| formula | symmetry | theory | predicted band gap [eV] |
|---|---|---|---|
| monoclinic Sc4P2Ru4CS7 | P21 | ML-DFT-HSE06 | 0.66 |
| orthorhombic Y3NTe3 | Imm2 | ML-DFT-HSE06 | 1.35 |
| tetragonal Be(NO3)2·4H2O | I-42d | ML-DFT-HSE06 | 5.75 |
| orthorhombic Cr3SnO6Cl2 | Cmmm | ML-G0W0 with spin-orbit coupling | 2.87 |
| cubic Ba4GeSiO8 | F-43m | ML-DFT-HSE06 | 4.91 |
| monoclinic Y6GaSe5 | C2/m | ML-DFT-HSE06 | 0.00 |
| orthorhombic Fe2As4O11 | Pmmn | ML-DFT-HSE06 | 2.80 |
| monoclinic MnO(VO4) | Cc | ML-DFT-HSE06 | 2.47 |